Values estimated by a neural network.

Within ML-DFT (r2SCAN), rhombohedral Na3GaP2 [R32] is found to have an E_f of -0.5 eV/atom.

Zn2Cu4Sn2Ge3S13 [P1] was studied in ML-DFT (r2SCAN), where its shear modulus G equals 29 GPa.

Within ML-DFT (r2SCAN), monoclinic Th2EuAl2S8 [Cc] is found to have a predicted E_gap of 0.6 eV.

A single Cu ↔ C site swap in hexagonal Nb2CuC [P63/mmc] (charge: 0) was studied in ML-DFT (r2SCAN), where its energy cost of swapping two nearby atoms equals 2.2 eV.

The (110) surface of GaCu2AsSe2S2 [P1] was studied in ML-DFT (r2SCAN), where its IP equals 5.3 eV.

Within ML-r²SCAN and r²SCAN+rVV10, triclinic HgZn2SiS5 [P1] is found to have a static dielectric constant ε_0 of 10.

Within ML-r²SCAN with hybrid band edges, the a-Ba2Nb2O7/GaN heterojunction (remark: a learned potential made the glass; this method failed a lab check) is found to have an electron barrier height of 1.6 eV.

monoclinic Al2HgBr8 [C2/m] was studied in ML-r²SCAN+rVV10 (remark: without LO-TO splitting), where its top zone-centre optical mode equals 445 cm⁻¹.

Within ML-r²SCAN+rVV10, melt-quenched amorphous Al-Ta-Ti-O-N (cation ratio Al:Ta:Ti = 90:6:4, N/(N+O) = 0.48) (remark: a learned potential made the glass) is found to have a density of 3.7 g/cm³.

A dilute V solute in Ru [P63/mmc] was studied in ML-DFT (r2SCAN), where its impurity solution energy relative to its pure element equals -0.7 eV.

rhombohedral MgPtH3 [R-3m] was studied in ML-DFT (r2SCAN), where its shear modulus G equals 28 GPa.

melt-quenched amorphous AlGeOx (Al:Ge = 75:25) was studied in ML-r²SCAN+rVV10 (remark: a learned potential made the glass), where its E_form equals -2.8 eV/atom.

monoclinic Cd3Ho2UAs6 [C2/m] was studied in ML-hybrid DFT (HSE06) (remark: 4f levels left out), where its predicted E_gap equals 0.9 eV.

InGaP (In content 50%)/AlAsP (P content 31.25%), strained to GaAs (001) was studied in ML-HSE06 + spin-orbit coupling (remark: this method failed a lab check), where its barrier height for holes going from In0.5Ga0.5P to AlAs0.6875P0.3125 equals 0.2 eV.

Within ML-r²SCANh, rhombohedral CuCsPS [R3m] is found to have an E_f of -0.6 eV/atom.

the hexagonal BN(0001)/Ag2SO4(001) interface, coincidence cell 2 was studied in ML-r²SCAN+rVV10 with HSE06 band edges, where its barrier height for holes going from BN to Ag2SO4 equals 0.1 eV.

AlGaAs (Al content 12.5%)/GaAsSb (Sb content 18.75%), strained to ZnSe (001) was studied in ML-HSE06 + spin-orbit coupling (remark: this method failed a lab check), where its barrier height for electrons going from Al0.125Ga0.875As to GaAs0.8125Sb0.1875 equals -0.1 eV.

Hf migration by the vacancy mechanism in ThHf5N8 [P4332] (charge: 3, path: the easiest) was studied in ML-HSE06 on a learned potential's paths, where its migration energy ΔE_m equals 2.6 eV.

tetragonal LaSi8Ni4At4 [I-4m2] was studied in ML-DFT (r2SCAN), where its predicted E_gap equals 0.0 eV.

tetragonal Al2PN [I-42d] was studied in ML-r²SCAN+rVV10 (remark: without LO-TO splitting), where its top zone-centre optical mode equals 668 cm⁻¹.

rhombohedral Hf2Co2C3 [R-3m] was studied in ML-DFT (r2SCAN), where its Drude plasma frequency calculated with r2SCAN equals 2.8 eV.

Within ML-RPBE, the (31-2) surface plane of monoclinic LaPtAl11 [C2/m] is found to have a DFT-RPBE OH adsorption energy of -1.2 eV.

The (112) surface plane of tetragonal Ga2Au7Al [P4mm] was studied in ML-RPBE, where its N adsorption energy (RPBE) equals 0.9 eV.

CaCrO4(101) with a cubic SrZrO3(110) overlayer was studied in ML-r²SCAN+rVV10 (remark: this method failed a lab check), where its work of separation per unit area equals 1.0 J/m^2.

Within ML-DFT (r2SCAN), the (105) surface of CaTc2Sn2 [I4/mmm] is found to have a surface energy γ of 1.0 J/m^2.

Within ML-DFT (r2SCAN), tetragonal Ta2ZnGe [I4/mcm] is found to have an E_f of -0.2 eV/atom.

A H_i center in tetragonal Ca2Ge7O16 [P-4b2] (at the allowed chemical potentials that minimize its formation energy) was studied in ML-r²SCAN with HSE06 band edges (remark: further charges may be stable), where its formation energy with the Fermi level at midgap equals 0.1 eV.

orthorhombic MgNiMnO4 [Pmma] (at 300 kelvin) was studied in ML-r²SCAN+U, where its isotopically pure lattice thermal conductivity equals 25 W/m-K.

Within ML-DD-RSH-CAM, N on S's site in Li4Ge2S6 [P-3m1] (remark: further charges may be stable) is found to have an acceptor ionization energy (0/-1) of 1.0 eV.

Within ML-DFT (r2SCAN), amorphous Co49B36Ti15 (remark: a learned potential made the glass; the modulus is about 15% above a fully relaxed glass's) is found to have a tensile modulus of 221 GPa.

Within ML-DFT (r2SCAN), triclinic PtSc7W12O48 [P1] is found to have an average electron effective mass of 10 m₀.

Within ML-r²SCAN+rVV10, melt-quenched amorphous GeZrInOx (Ge:Zr:In = 57:24:19) (remark: a learned potential made the glass) is found to have an E_form of -2.2 eV/atom.